All values below are estimates from a machine-learned model of what the named method would give, not calculations or measurements. Some random noise has been added.

If you need the binding energy (positive if they attract) (between neutral defects) for interstitial Cu next to interstitial Mn in diamond-cubic Ge (Fd-3m), surrogate DFT-HSE06 gives 0.7 eV.
The surrogate DFT-HSE06 E_bind (isolated defects minus complex) for neutral pair from neutral constituents for the Sr–Cu complex (Sr_Si–Cuᵢ) in Si (elemental silicon) is 2.6 eV.
The table lists the surrogate DFT-HSE06 association energy for neutral pair from neutral constituents (positive means attraction) for the (Cu$_\text{Ge}$ + B$_\text{Si}$) complex in zincblende SiGe (modeled as an ordered alloy) as 0.2 eV.
The surrogate DFT-HSE06 prediction for the pair binding energy (energy cost of separating the pair) for neutral defects of Hf on Ge's site next to interstitial C in zinc-blende SiGe (F-43m, an ordered alloy) is about 2.5 eV.
With surrogate DFT-HSE06, the incremental binding energy (separate cluster and interstitial minus the combined complex, all neutral) for a vacancy whose nearest neighbours include three N in diamond cubic Si with an extra lithium atom between lattice sites attached is about 2.3 eV.
For the full dissociation energy (cost of separating the cluster into a vacancy and individual dopants, all neutral) of the vacancy-dopant cluster Sn2SbV in diamond-cubic Ge (Fd-3m), surrogate DFT-HSE06 yields about 2.6 eV.
